Estimates, from a fitted model

# ML-estimated Debye temperature Θ_D [kelvin]; ML-estimated volume per atom [Å³/atom]
NbReGe (niobium rhenium germanide): 317 15.59
Na₂OSb₂Zr₂: 211 22.3
Ca₃BePtO₆ (calcium beryllium platinum oxide): 478 11.68
Ba₇Ga₃O₂ (barium gallium oxide): 169 31.9
Na₀.₀₆Li₁.₉₄MgSn₃S₈: 295 21.1
BiMoClO₄: 234 17.10
W₃In intermetallic: 333 16.62
Sc₂Ge₂Ru: 374 17.67
CeFe₄Sn₈ intermetallic: 277 19.81
Er₂₁Tm₉In₉Re₂ intermetallic: 197 27.2
InSnSbTe₄: 165 32.1
BaMg₀.₄Pt₁.₆Bi₂ intermetallic (#11): 155 26.7
Y₃Fe intermetallic: 231 26.5
Cr₀.₆₇Os₀.₃₃ intermetallic (#223): 453 12.73
ZrTeO: 253 20.5
Lu₂AlS₂ (lutetium aluminum sulfide): 289 20.2
MnAuAs (manganese gold arsenide): 188 18.09
CsNi₂P₀.₁₇Ge₁.₈₃: 197 23.3
Sn₀.₄Te₀.₇₆Pb₀.₆Se₀.₂₄: 180 31.6
Mn₃Hf₂S₆ (manganese hafnium sulfide): 276 19.19
TiV₂Ge (titanium vanadium germanide): 457 14.50
TaTe₀.₄Se₁.₆: 178 22.8
CoCl₃ (cobalt chloride) (#193): 215 22.0
Ce₃Rh₄ intermetallic: 182 20.2